compound & symmetry & theory & CIE 1976 lightness \\
\hline
AgRhMn2 & F-43m & ML-r2SCAN & 78.3 \\
Mg2Ni3Al & R-3m & ML-r2SCAN & 81.5 \\
Pd5Sr2Ge4 & Fmmm & ML-r2SCAN & 73.9 \\
Zn12Ti & I4/mmm & ML-r2SCAN & 82.8 \\